formula  method  interfacial energy [J m⁻²]
Pt₃Te₄/6H-SiC(0001̄)  ML-r2SCAN  0.71
Y₃Au₂/SiGe(110)  ML-r2SCAN  -0.66
Rh₂Si/GaN(0001)  ML-r2SCAN  1.77
YZn3 on GaP(001)  ML-r2SCAN  -0.02